These calculated values have been blurred a little, so none is exact

Compound	Symmetry	System	Functional	Remark	Result
α-Al₂O₃	-	La replacing Al neighboring Ti replacing Al	approximate DFT-HSE06	-	(3+/2+) charge transition level above the VBM 0.2 eV
orthorhombic HfO₂	Pca2₁, #29	Sc replacing Hf neighboring Si replacing Hf	approximate DFT-HSE06	-	association energy (energy cost of separating the pair) for Fermi level at the conduction band minimum 0.15 eV
GaN	-	As replacing N neighboring a Li interstitial	approximate DFT-HSE06	-	association energy (energy cost of separating the pair) for (As(N)–Liᵢ)•• from As(N)• + Liᵢ• -0.21 eV
monoclinic ZrO₂	P2₁/c, #14	C replacing O neighboring Ca replacing Zr	approximate DFT-HSE06	the host may rearrange around C_O–Ca_Zr(+2); the host may rearrange around C_O–Ca_Zr(+1)	(2+/+) charge transition level above the VBM 3.73 eV
Si	-	Ge on a lattice site neighboring Ge on a lattice site	approximate DFT-HSE06	-	association energy (energy cost of separating the pair) for Fermi level at the valence band maximum -0.09 eV
α-quartz SiO₂	-	B replacing Si neighboring a Na interstitial	approximate DFT-HSE06	-	association energy (energy cost of separating the pair) for neutral defects 7.26 eV